formula	theory	remark	result
YScO3/AgTaO3 on PbSnO3(001)	an ML model of a dielectric-dependent hybrid + spin-orbit coupling	this method failed a lab check	hole barrier from YScO₃ into AgTaO₃ -0.6 eV
interface of β-AlIn₀.₂₅Ga₀.₇₅O₃ with β-Al₁.₂₅In₀.₅Ga₀.₂₅O₃, strained to β-Al₁.₅Ga₀.₅O₃ (001)	an ML model of a dielectric-dependent hybrid + spin-orbit coupling	this method failed a lab check	hole barrier from β-AlIn₀.₂₅Ga₀.₇₅O₃ into β-Al₁.₂₅In₀.₅Ga₀.₂₅O₃ -0.1 eV